Machine-learning estimates, not calculations

| Compound | Symmetry | Case | Method | Remark | Result |
|---|---|---|---|---|---|
| ordered Hf0.5Zr0.5O2 | Pc | Ag_Hf-Mg_Hf, ordered alloy structure | ML-HSE06 hybrid DFT | shallow levels aren't counted | transition level ε(3−/4−) measured down from the CBM 3.43 eV |
| alpha-quartz silicon(IV) oxide | P3221 | Se_O-Sn_Si | estimated HSE06 hybrid DFT | shallow levels aren't counted | donor ionization energy (+/0) 6.09 eV |